Neural-network predictions for known or invented materials (not simulated directly)

BiNb3S3 (P6_3/m), (11-20) slab by ML-r2SCAN+rVV10 => E_vac − E_F 4.53 eV
In4Fe9 (I4/m), (121) slab by ML-r2SCAN => E_vac − E_F 4.41 eV
WTaSi (Pmma), (311) slab by ML-r2SCAN => E_vac − E_F 4.51 eV
hafnium lead carbide (P6_3/mmc), (10-10) slab by ML-r2SCAN => E_vac − E_F 3.69 eV
IrCu2Be2Ni4 (I4mm), (110) slab by ML-r2SCAN => E_vac − E_F 4.94 eV
Ru2Rh3Pt4 (C2/m), (11-1) surface by ML-r2SCAN => E_vac − E_F 4.93 eV
Ru3PbTi4 (P4/mmm), (112) slab by ML-r2SCAN => E_vac − E_F 4.22 eV
LaAg2Bi2 (Cmcm), (010) surface by ML-r2SCAN+rVV10 => E_vac − E_F 4.30 eV
Cu3SrSb2 (C2/m), (11-2) slab by ML-r2SCAN => E_vac − E_F 4.02 eV
GaZr3 (P4_2/n), (111) slab by ML-r2SCAN => E_vac − E_F 3.65 eV
MoTaSi2N5 (P3m1), (10-10) slab by ML-r2SCAN => E_vac − E_F 4.53 eV
NiIn2CdZr4 (Pnnm), (110) slab by ML-r2SCAN => E_vac − E_F 3.96 eV